Estimates from a network trained on simulations for possibly hypothetical materials (not first-principles results).

TiCoNi2Sb4 (P3m1) by ML-r2SCAN+rVV10 → estimated band gap 0.00 eV
Hf4ScC4 (C2/m), (100) slab by ML-r2SCAN → WF 3.85 eV
Y4Zn6InCu15Ni7 (P1) by ML-r2SCAN → enthalpy of formation -0.21 eV/atom
LaTi11O20 (P-1) by ML-r2SCAN+U (remark: without LO-TO splitting) → ω_max(Γ) 743 cm⁻¹
Cu2HfTe2Se (C2/m), Nb atom occupying a Hf lattice site (NbHf) by ML-r2SCAN with HSE06 band edges (remark: further charges may be stable) → (+1/0) level relative to the valence band maximum 0.22 eV
BaNi2 (P21/m), interstitial Ni (Ni_i) diffusion, path: the easiest by ML-r2SCAN on a learned potential's paths → migration barrier 0.68 eV
Ra3AlAs3 (P63/m) by ML-r2SCAN → G 14.4 GPa
CuGaAl4O8 (F-43m), (331) slab by ML-r2SCAN → surface energy γ 1.56 J/m^2
Cr4SnAlC2 (P-6m2) by ML-r2SCAN → G 93 GPa
Pd (001) on top of Li2CO3 (001) by ML-r2SCAN+rVV10 with HSE06 band edges → E_c − E_F at the interface 4.31 eV
Cu6Mo2O (Pnnm), (501) surface by ML-r2SCAN → WF 4.63 eV
amorphous SiO2/HfO2 with an oxide layer of 75% Ge and 25% Ba by ML-r2SCAN (remark: a learned potential made the glass; this method failed a lab check; the HfO2 is largely crystalline) → gate threshold voltage shift -0.517 V
amorphous lanthanum lutetium oxynitride (Lu/(La+Lu) = 0.44, N/(N+O) = 0.14) by ML-r2SCAN with HSE06's shift (remark: a learned potential made the glass; this method failed a lab check) → estimated E_Tauc 3.37 eV
Sc6Co5Ni (Cmmm) by ML-r2SCAN → estimated band gap 0.00 eV
amorphous Ga0.18As0.46Se0.27S0.09 by ML-r2SCAN+D3 (remark: a learned potential made the glass) → energy of formation -0.19 eV/atom
ZnSc2GeO6 (P-1) by ML-r2SCAN+U (remark: without LO-TO splitting) → ω_max(Γ) 763 cm⁻¹